Within ML-r²SCAN, the (001) surface of TlNp5Te4 (I4/m) is found to have a vacuum work function of 3.16 eV. orthorhombic LuB (lutetium boride) (Cmcm) was studied in ML-r2SCAN, quasi-harmonic to first order, where its r²SCAN orientation-averaged coefficient of linear thermal expansion at 300 K equals 8.4 ×10⁻⁶ K⁻¹. triclinic Ga2ZnO4 (gallium zinc oxide) (P1) was studied in ML-r²SCAN, where its static relative permittivity equals 8.8. Within ML-r2SCAN+rVV10, the PtTe(0001) [R-3m]/WB(112) [I41/amd] interface (remark: this method failed a lab check) is found to have a work of separation of 1.26 J m⁻². In0.3125Ga0.6875As/In0.375Al0.625As0.6875Sb0.3125 on a (001) InP substrate was studied in ML-HSE06 with spin–orbit coupling (remark: this method failed a lab check), where its Ev(first layer) - Ev(second layer) equals -0.04 eV. amorphous Al0.66Si0.34OxNy (N/(N+O) = 0.37) was studied in an ML model of a learned potential, where its specific mass equals 2.89 g/cm3. Within ML-r2SCAN+D3, amorphous As19Sb44S26Se11 (remark: a learned potential made the glass) is found to have a formation energy of -0.06 eV atom⁻¹. Within ML-HSE, a substitutional tin impurity at the indium site (Sn_In) in hexagonal InSb (indium antimonide) (P63mc) (remark: further charges may be stable) is found to have a (1+/0) CTL above the VBM of 0.38 eV. A (101) slab of tetragonal CsCo2I5 (cesium cobalt iodide) (I4/mcm) was studied in ML-r2SCAN+rVV10, where its surface formation energy equals 0.19 J m⁻². Within ML-r²SCAN, tetragonal FGa7O16Sr6 (I-42d) is found to have a formation enthalpy of -2.62 eV atom⁻¹. monoclinic Al4Ge3O12 (P2/m) was studied in ML-r2SCAN+U, where its G equals 113 GPa. Within ML-r²SCAN, amorphous Si0.43Al0.3Y0.27O1.715 (remark: a learned potential made the glass) is found to have a formation energy of -3.23 eV atom⁻¹. Oxygen diffusion via vacancies in monoclinic C2Dy2Li4O (C2/c) (ion charge: -2, path: the easiest) was studied in ML-HSE06 on a learned potential's paths, where its migration barrier equals 2.34 eV. Within ML-r2SCAN+rVV10, a (11-20) slab of trigonal Mg2HgO3 (magnesium mercury oxide) (P3m1) is found to have a surface formation energy of 1.08 J m⁻². tetragonal Au4BGe10Tb5Zr4 (100) (I4/mmm) was studied in ML-RPBE, where its energy of sulfur adsorption with the revised Perdew–Burke–Ernzerhof (RPBE) functional equals -2.31 eV. amorphous Zr0.47Hf0.29Si0.24O2 was studied in ML-r²SCAN (remark: a learned potential made the glass), where its DC dielectric constant equals 16.1. orthorhombic C2H2O4Pb (Pmm2) was studied in ML-r²SCAN, where its clamped-ion dielectric permittivity ε(∞) equals 3.31. Within ML-r²SCAN, a single antimony impurity atom in fcc Cu is found to have a solution energy relative to the elemental solute of 0.85 eV. Within ML-r2SCAN+rVV10, monoclinic Rb3Au3P2 (rubidium gold phosphide) (C2) is found to have a G of 10.7 GPa. a crystalline NbAlN2 gate on a-HfO2 was studied in ML-r²SCAN (remark: a learned potential made the glass), where its unrelaxed Wad equals 2.95 J m⁻². Within ML-r2SCAN+U, rhombohedral HfN4O14Ti3 (R-3m) is found to have a bulk modulus B of 125 GPa. amorphous As75Ge19Si6 was studied in ML-r2SCAN+D3 (remark: a learned potential made the glass), where its predicted bandgap energy with band tails omitted equals 1.39 eV. Within ML-r2SCAN+rVV10, tetragonal MgHg2CdTe4 (magnesium mercury cadmium telluride) (I-42m) (remark: without LO-TO splitting) is found to have a maximum zone-center phonon frequency (no LO-TO splitting) of 250 cm-1. Within ML-HSE, a substitutional dysprosium impurity at the vanadium site (Dy_V) in monoclinic FeVO4 (iron vanadium oxide) (P2/c) (remark: further charges may be stable; 4f levels left out) is found to have a (0/1−) CTL above the VBM of 0.62 eV. Within ML-r2SCAN+rVV10, amorphous La71Sn29 oxide (remark: a learned potential made the glass) is found to have a gravimetric density of 6.28 g/cm3. A (110) slab of orthorhombic Ti12InSb3 (titanium indium antimonide) (Pmmm) was studied in ML-r²SCAN, where its surface formation energy equals 1.69 J m⁻². amorphous As38Ga8Te54 was studied in ML-r2SCAN+D3 (remark: a learned potential made the glass), where its formation energy equals 0.04 eV atom⁻¹. β-silicon nitride-structured Si3N4(10−10) covered by Ca(001) was studied in ML-r2SCAN+rVV10 with HSE06 band edges, where its n-type Schottky barrier height equals 3.02 eV. the CdSe(000-1)/Zr2Ag interface was studied in ML-r²SCAN, where its interfacial energy σ equals -0.82 J m⁻². Within an ML model of a learned potential, amorphous Si0.46La0.34Y0.2O1.73 is found to have a specific mass of 4.47 g/cm3. Within ML-r²SCAN, Co68Ge16Si3W13 glass (remark: a learned potential made the glass; the modulus is about 15% above a fully relaxed glass's) is found to have a Young's modulus of 160 GPa. tetragonal Mg-Zn-Ga compound MgZn14Ga (P4/mmm) was studied in ML-r²SCAN, where its G equals 17.7 GPa.